Estimated by a model fitted to DFT

[surrogate r²SCAN+rVV10] C15 HfMo₂(110)/α-SnWO₄(010) interface (remark: this method failed a lab check: work of separation): work of separation (WoS) = 2.25 J m-2
[surrogate r²SCAN+rVV10] fcc Pd(110)/tetragonal Si₃Ge(112) [diamond structure (110)] interface (remark: this method failed a lab check: work of separation): work of separation (WoS) = 4.55 J m-2
[surrogate r²SCAN+rVV10] orthorhombic Cu₂SnTe₃(010)/orthorhombic Pb₂OClF(111) interface (remark: this method failed a lab check: work of separation): work of separation (WoS) = 0.36 J m-2
[surrogate r²SCAN+rVV10] tetragonal NbPd₃(112)/trigonal La₂O₂Se(0001) interface (remark: this method failed a lab check: work of separation): work of separation (WoS) = 1.71 J m-2
[surrogate r²SCAN+rVV10] Cu(111) bonded to HfSi(111) (FeB type) (remark: this method has passed no lab check, and failed one on pairs that react): interfacial cleavage energy = 2.94 J m-2
[surrogate r²SCAN+rVV10] Sr(001) bonded to LaPO₄(010) (monazite type) (remark: this method failed a lab check: a work of adhesion's change between two substrates): interfacial cleavage energy = 0.64 J m-2
[surrogate r²SCAN+rVV10] cubic Co₂MnSi(110)/cubic GaN(110) interface (remark: this method failed a lab check: work of separation): work of separation (WoS) = 2.05 J m-2
[surrogate r²SCAN+rVV10] MAX-phase Ti₂AlN(0001)/CrB-type NiB(110) interface: work of separation (WoS) = 4.95 J m-2
[surrogate r²SCAN+rVV10] cubic HoTl(110)/orthorhombic BaCO₃(101) interface (remark: this method failed a lab check: work of separation): work of separation (WoS) = 0.88 J m-2
[surrogate r²SCAN+rVV10] hexagonal Mg(101̄1)/orthorhombic Mo₂C(101) interface: work of separation (WoS) = 2.86 J m-2
[surrogate r²SCAN+rVV10] tetragonal CuAl₂(110)/InSe(0001) [P6̄m2] interface (remark: this method failed a lab check: work of separation): work of separation (WoS) = 0.47 J m-2
[surrogate r²SCAN+rVV10] hexagonal Si₃N₄(101̄0)/perovskite KMgH₃(110) interface: work of separation (WoS) = 1.19 J m-2
[surrogate r²SCAN+rVV10] hexagonal Pt₂Ge(101̄0)/tetragonal Ti₅Se₄(110) interface: work of separation (WoS) = 1.96 J m-2
[surrogate r²SCAN+rVV10] Cmcm NiB(111) on Fm-3m PtIn2(111): work of separation (WoS) = 1.7 J m-2
[surrogate r²SCAN+rVV10] Pm-3m TlCl(110) on P21/m Bi2In4S9(001): work of separation (WoS) = 0.59 J m-2
[surrogate r²SCAN+rVV10] B2 PrMg(111)/L12 VRh₃(111) interface: work of separation (WoS) = 3.42 J m-2
[surrogate r²SCAN+rVV10] cubic LaMg₂(110)/hexagonal Ti(101̄1) interface: work of separation (WoS) = 2.5 J m-2
[surrogate r²SCAN+rVV10] cubic ScPd₃(110)/tetragonal Tb₂O₂Te(103) interface (remark: this method failed a lab check: work of separation): work of separation (WoS) = 1.77 J m-2
[surrogate r²SCAN+rVV10] rhombohedral Ga₂O₃(011̄2)/aragonite-type NdBO₃(100) interface: work of separation (WoS) = 1.54 J m-2
[surrogate r²SCAN+rVV10] trigonal Sm₂O₂Se(011̄1)/rhombohedral NaTmS₂(101̄4) interface: work of separation (WoS) = 1.01 J m-2
[surrogate r²SCAN+rVV10] ilmenite-type CaSnO₃(101̄4)/perovskite PrScO₃(100) interface: work of separation (WoS) = 2.17 J m-2
[surrogate r²SCAN+rVV10] Fd-3m HfW2(110) on P42/mnm MoO2(100): work of separation (WoS) = 3.54 J m-2
[surrogate r²SCAN+rVV10] Pm-3m TbHg(100) on Pmc21 AlGaN2(100) [wurtzite (11-20)] (remark: this method failed a lab check: work of separation): work of separation (WoS) = 3.24 J m-2
[surrogate r²SCAN+rVV10] Fd-3m Ge(110) on P63/mmc TlInS2(0001): work of separation (WoS) = 0.69 J m-2
[surrogate r²SCAN+rVV10] orthorhombic Nb₂B₃(010)/orthorhombic BaPdS₂(010) interface (remark: this method failed a lab check: work of separation): work of separation (WoS) = 2.27 J m-2
[surrogate r²SCAN+rVV10] hexagonal Ti₅Si₃(101̄0)/tetragonal Hf₃Ge₂(110) interface: work of separation (WoS) = 3.97 J m-2
[surrogate r²SCAN+rVV10] cubic Laves phase PrPt₂(110)/rhombohedral Bi(011̄2) interface: work of separation (WoS) = 1.69 J m-2
[surrogate r²SCAN+rVV10] tetragonal SnO₂(100)/tetragonal MnF₂(110) interface: work of separation (WoS) = 1.18 J m-2
[surrogate r²SCAN+rVV10] β-YSF(101̄0)/antifluorite K₂Te(110) interface: work of separation (WoS) = 0.62 J m-2
[surrogate r²SCAN+rVV10] fcc Ni(110)/tetragonal BaMoO₄(101) interface (remark: this method failed a lab check: work of separation): work of separation (WoS) = 0.86 J m-2
[surrogate r²SCAN+rVV10] CsCl-type PrCd(111)/rhombohedral Ni₃S₂(101̄1) interface: work of separation (WoS) = 2.52 J m-2
[surrogate r²SCAN+rVV10] cubic Nb₃Pt(100)/hexagonal YB₂(101̄1) interface: work of separation (WoS) = 3.62 J m-2